Machine-learning estimates, not calculations

- Al₃Sc (111) on a MoB₂ (011̄2) substrate: estimated r2SCAN+rVV10 (remark: this method has passed no lab check, and failed one on pairs that react) interface separation energy 3.18 J/m^2
- Fm-3m Cu(111) on Fm-3m NaF(100): estimated r2SCAN+rVV10 (remark: this method failed a lab check: work of separation) work of separation per unit area 0.38 J/m^2
- hexagonal WN (0001) grown on cubic BaTe (100): estimated r2SCAN+rVV10 (remark: this method failed a lab check: work of separation) work of separation per unit area 1.54 J/m^2
- Cd(0001) on Ti-ended Ti5Si3(0001) (Mn5Si3 structure): estimated r2SCAN+rVV10 (remark: this method has passed no lab check, and failed one on pairs that react) interface separation energy 2.41 J/m^2
- tetragonal WSi₂ (110) grown on orthorhombic Bi₂GeO₅ (100): estimated r2SCAN+rVV10 (remark: this method failed a lab check: work of separation) work of separation per unit area 1.84 J/m^2
- Fm-3m PrH2(110) on Pnma PtSi(100): estimated r2SCAN+rVV10 work of separation per unit area 2.1 J/m^2
- Pa-3 MgTe2(100) on R-3m BaNiF6(10-10): estimated r2SCAN+rVV10 work of separation per unit area 0.99 J/m^2
- monoclinic LuNbO₄ (010) grown on orthorhombic Ag₂BaSnSe₄ (001): estimated r2SCAN+rVV10 work of separation per unit area 0.54 J/m^2
- pyrite-type PdSb₂ (110) grown on cubic TbHg (110): estimated r2SCAN+rVV10 work of separation per unit area 2.3 J/m^2
- Im-3m Na(111) on Fm-3m Pd(111): estimated r2SCAN+rVV10 work of separation per unit area 2.01 J/m^2
- Pm-3m PrCd(110) on Fm-3m NiSi2(110): estimated r2SCAN+rVV10 work of separation per unit area 2.73 J/m^2
- fcc Pd (111) grown on orthorhombic ThS₂ (100): estimated r2SCAN+rVV10 (remark: this method failed a lab check: work of separation) work of separation per unit area 1.98 J/m^2
- orthorhombic YGe (001) grown on cubic MgAu (110): estimated r2SCAN+rVV10 work of separation per unit area 1.6 J/m^2
- P-6m2 NbN(10-12) on I4mm Pb2ZrTiO6(110) [perovskite (100)]: estimated r2SCAN+rVV10 (remark: this method failed a lab check: work of separation) work of separation per unit area 3.25 J/m^2
- hexagonal Be (101̄0) grown on rhombohedral BaSiF₆ (101̄0): estimated r2SCAN+rVV10 (remark: this method failed a lab check: work of separation) work of separation per unit area 0.37 J/m^2
- rhombohedral LiCoO₂ (0001) grown on orthorhombic Ag₂SO₄ (001): estimated r2SCAN+rVV10 work of separation per unit area 0.88 J/m^2
- Fm-3m YSb(100) on P42/mnm CoF2(100): estimated r2SCAN+rVV10 (remark: this method failed a lab check: work of separation) work of separation per unit area 1.19 J/m^2
- MAX-phase Ti₂AlN (0001) grown on rhombohedral MgAl₂Se₄ (0001): estimated r2SCAN+rVV10 (remark: this method failed a lab check: work of separation) work of separation per unit area 1.37 J/m^2
- tetragonal FeNi (101) grown on tetragonal TaO₂ (110): estimated r2SCAN+rVV10 work of separation per unit area 1.99 J/m^2
- Pm-3m NbO(100) on P4/mmm Sr2Nb5O9(001): estimated r2SCAN+rVV10 work of separation per unit area 3.74 J/m^2
- TiAl (101) on a KMgF₃ (110) substrate: estimated r2SCAN+rVV10 (remark: this method failed a lab check: a work of adhesion's change between two substrates) interface separation energy 0.71 J/m^2
- hexagonal YCu₅ (0001) grown on tetragonal MgSiAs₂ (001): estimated r2SCAN+rVV10 (remark: this method failed a lab check: work of separation) work of separation per unit area 2.06 J/m^2
- La (001) on a SrHfO₃ (001) substrate: estimated r2SCAN+rVV10 (remark: this method failed a lab check: a work of adhesion's change between two substrates) interface separation energy 1.43 J/m^2
- cubic ZrO₂ (110) grown on rhombohedral Al₂O₃ (011̄2): estimated r2SCAN+rVV10 work of separation per unit area 1.86 J/m^2
- bcc Nb (110) grown on tetragonal TiAl₃ (112): estimated r2SCAN+rVV10 work of separation per unit area 3.72 J/m^2
- trigonal BaMg₂P₂ (101̄1) grown on trigonal SrMg₂N₂ (101̄1): estimated r2SCAN+rVV10 work of separation per unit area 0.93 J/m^2
- AlB2-type YSi₂ (101̄1) grown on trigonal SrMg₂As₂ (0001): estimated r2SCAN+rVV10 (remark: this method failed a lab check: work of separation) work of separation per unit area 0.95 J/m^2
- trigonal TiTe₂ (0001) grown on fcc Ni (100): estimated r2SCAN+rVV10 work of separation per unit area 1.72 J/m^2
- P-3m1 Co2AlSi2(0001) on P63/m Nb3Se4(10-10): estimated r2SCAN+rVV10 work of separation per unit area 1.51 J/m^2
- Cmcm CaSO4(100) on P-62m CaAgP(0001): estimated r2SCAN+rVV10 work of separation per unit area 0.83 J/m^2
- C49 ZrSi₂ (001) grown on tetragonal TaMoN (001): estimated r2SCAN+rVV10 work of separation per unit area 1.7 J/m^2
- monoclinic Ta₂Se₃ (101̄) grown on cubic ZnSe (110): estimated r2SCAN+rVV10 (remark: this method failed a lab check: work of separation) work of separation per unit area 0.31 J/m^2